Estimated by a model fitted to DFT

With ML-estimated HSE06, we obtain for the F_C–Coᵢ center in 4H-carborundum (remark: shallow levels aren't counted) a (+3/+2) triple donor level above the valence band of 0.18 eV.

Calculations on Sc on In's site next to Sr on In's site in bixbyite In2O3 (space group Ia-3) with ML-estimated HSE06 (remark: shallow levels aren't counted) yield a (0/-1) acceptor level above the valence band of 0.88 eV.

Calculations on the N_O–Naᵢ center in hafnium dioxide (HfO₂) (space group Pca2₁, #29) with ML-HSE06 yield a complex binding energy ((N_O–Naᵢ) (q = +6) formed from N_O (q = +5) + Naᵢ (q = +1), > 0 is attractive) of -0.34 eV.

Calculations on Re on Hf's site next to Sr on Hf's site in HfZrO4 (space group Pc) (an ordered alloy) with ML-HSE06 (remark: shallow levels aren't counted) yield a (+2/+1) double donor level above the valence band of 0.56 eV.

With estimated HSE06, we obtain for the Nb_Zr–Nb_Zr center in monoclinic zirconium oxide (space group P2₁/c, #14) a complex binding energy ((Nb_Zr–Nb_Zr) (q = -2) formed from Nb_Zr (q = -1) + Nb_Zr (q = -1), > 0 is attractive) of -0.1 eV.

Calculations on the V_N–Cuᵢ center in wurtzite gallium(III) nitride (space group P6₃mc, #186) with ML-predicted HSE06 (remark: shallow levels aren't counted) yield a (+3/+2) triple donor level below the conduction band of 3.18 eV.

Calculations on Cd on Al's site next to Ti on Al's site in wurtzite AlN (space group P63mc) with ML-HSE06 yield a complex binding energy ((Cd_Al–Ti_Al) (q = -2) formed from Cd_Al (q = -1) + Ti_Al (q = -1), > 0 is attractive) of -0.46 eV.

Calculations on Cd on Ge's site next to interstitial F in rutile GeO2 (space group P42/mnm) with ML-estimated HSE06 yield a complex binding energy (Fermi level at the valence band maximum, > 0 is attractive) of 0.61 eV.

With ML-HSE06, we obtain for the Hf_Si–S_O center in alpha-quartz silicon dioxide a complex binding energy ((Hf_Si–S_O) (q = 0) formed from Hf_Si (q = 0) + S_O (q = 0), > 0 is attractive) of 0.08 eV.

Calculations on a vacancy of O next to interstitial Co in beta-Ga2O3 (space group C2/m) with ML-HSE06 yield a complex binding energy ((V_O–Coᵢ) (q = +1) formed from V_O (q = 0) + Coᵢ (q = +1), > 0 is attractive) of 0.36 eV.

With ML-predicted HSE06, we obtain for the Ga_Al–Sc_Al center in alpha-aluminium oxide a complex binding energy (neutral defects, > 0 is attractive) of 0.04 eV.

With surrogate HSE06, we obtain for the Nᵢ–Naᵢ center in diamond cubic elemental silicon (space group Fd3̄m, #227) (remark: shallow levels aren't counted) a (+2/+1) double donor level above the valence band of 0.06 eV.

With ML-predicted HSE06, we obtain for Ag on Zn's site next to a vacancy of O in wurtzite ZnO (space group P63mc) a complex binding energy ((Ag_Zn–V_O) (q = +2) formed from Ag_Zn (q = 0) + V_O (q = +2), > 0 is attractive) of 0.74 eV.